Surrogate-model predictions for known or invented materials (not first-principles results):

crystal & symmetry & system & method & remark & result \\
\hline
orthorhombic La₂SnO₅ & Pbam & - & ML-DFT (r2SCAN) & - & conduction-band effective mass 0.49 m_e \\
triclinic Hg₆Mo₄As₉P₅N₆ & P-1 & temperature: 300 & ML-DFT (r2SCAN) & - & directionally averaged lattice thermal conductivity κ_l at 300 K for a monoisotopic composition (Peierls–Boltzmann equation, r2SCAN) 2.00 W m⁻¹ K⁻¹ \\
Co(0001)/1L α-In₂Se₃ (octahedral In down) & - & - & ML-r2SCAN+rVV10 with HSE06 band edges & this method failed a lab check & electron Schottky barrier -0.31 eV \\
monoclinic NaCuSe₂ & P2₁/c & Eu_Na, in the growth environment that most promotes this defect & ML-r2SCAN+rVV10 with HSE06 band edges & further charges may be stable & formation energy (E_F = E_g/2) 0.66 eV \\
tetragonal Cr₂MnAs₂ & P4/nmm & (112) slab & an ML model of the study of adsorption in HSE06+D4 (starting from r2SCAN's structures) & - & energy of adsorption of CO from the D4-corrected HSE06 hybrid functional -1.42 eV \\
monoclinic Mn(SO₃)₂ & P2₁/c & (010) slab, from the bulk band edges & ML-r2SCAN+U & - & ionisation energy 9.18 eV \\
amorphous SiO2/HfO2 with an oxide layer of 50% Dy and 50% Zr & - & - & ML-DFT (r2SCAN) & a learned potential made the glass; this method failed a lab check; the HfO2 is largely crystalline & threshold-voltage change (ΔV_TH) -0.233 V \\
tetragonal Zr₂TaRu₅B₂ & P4/mbm & (100) slab & ML-RPBE & - & RPBE adsorption energy of N -1.44 eV \\
Os(0001) on CdF₂(110) & - & - & ML-r2SCAN+rVV10 with HSE06 band edges & - & electron Schottky barrier 0.82 eV \\
interface between Ta₃B₄ and GaSb(001) & - & - & ML-r2SCAN with HSE06 band edges & this method failed a lab check & electron Schottky barrier 0.41 eV \\
Pnma Ni2Si(001) on P63/mmc MoSe2(0001) & - & - & ML-r2SCAN+rVV10 & this method failed a lab check & interfacial work of separation 0.95 J/m2 \\
β-Al0.75Ga1.25O3/β-Al0.25In0.25Ga1.5O3 on β-Al0.25Ga1.75O3(010) & - & - & an ML model of a dielectric-dependent hybrid with spin–orbit coupling & this method failed a lab check & VBO (β-Al₀.₇₅Ga₁.₂₅O₃ relative to β-Al₀.₂₅In₀.₂₅Ga₁.₅O₃) -0.01 eV \\